Machine-learning estimates, not calculations

- ferroelectric orthorhombic hafnia, Cd-on-Hf substitution paired with a Ti-on-Hf substitution: ML-HSE06 (remark: shallow levels aren't counted) (3-/4-) transition level below the conduction band 0.56 eV
- wurtzite AlN [P63mc], Cd on Al's site next to Hf on Al's site: surrogate HSE06 complex binding energy (n-type limit, EF = Ec, positive if bound) 0.08 eV